Estimated by a model fitted to DFT

Calculations on a film of Mg (0001) on C49-structured HfSi₂ (101) with ML-r2SCAN+rVV10 (remark: this method has passed no lab check, and failed one on pairs that react) yield a work of separation of 1.79 J/m².